Machine-learning estimates, not calculations

With ML-estimated r2SCAN+rVV10, we obtain for P63mc PbI2 (0001) [4H polytype]/P-3m1 CaMg2N2 (0001) an interfacial work of separation of 0.26 J m-2.
Calculations on Fm-3m CaF2(110) on R-3m KErTe2(10-14) with ML-estimated r2SCAN+rVV10 yield an interfacial work of separation of 0.53 J m-2.
Calculations on Pnnm RuAs2(101) on P4mm BaTiO3(100) with ML-estimated r2SCAN+rVV10 yield an interfacial work of separation of 1.15 J m-2.
Calculations on Fm-3m Ag(111) on Fd-3m Ti2C(100) with ML-estimated r2SCAN+rVV10 yield an interfacial work of separation of 2.18 J m-2.
Calculations on Imm2 Cu2SnTe3 (101)/R-3m CaUO4 (01-12) with ML-estimated r2SCAN+rVV10 (remark: this method failed a lab check: work of separation) yield an interfacial work of separation of 0.73 J m-2.
With ML-estimated r2SCAN+rVV10, we obtain for P6/mmm TiB2 (0001)/P212121 ZnO2H2 (001) (remark: this method failed a lab check: work of separation) an interfacial work of separation of 3.11 J m-2.
Calculations on Fm-3m Ni (100)/I-42m Ag2BaGeS4 (110) with ML-estimated r2SCAN+rVV10 (remark: this method failed a lab check: work of separation) yield an interfacial work of separation of 1.83 J m-2.
Calculations on Fm-3m NdS(100) on C2/m BiSe2(100) with ML-estimated r2SCAN+rVV10 (remark: this method failed a lab check: work of separation) yield an interfacial work of separation of 1.23 J m-2.
With ML-estimated r2SCAN+rVV10, we obtain for P63/mmc Sr(0001) on Pm-3m YZn(100) an interfacial work of separation of 1.69 J m-2.
Calculations on P63/mmc CuS (0001)/P63/mmc Ti3Al (0001) with ML-estimated r2SCAN+rVV10 yield an interfacial work of separation of 4.36 J m-2.
Calculations on I4/mmm NbGa3 (112)/Pm-3m NiAl (110) with ML-estimated r2SCAN+rVV10 yield an interfacial work of separation of 2.61 J m-2.
With ML-estimated r2SCAN+rVV10, we obtain for P63/mmc NbSe2(0001) on Fm-3m ErAs(100) an interfacial work of separation of 0.81 J m-2.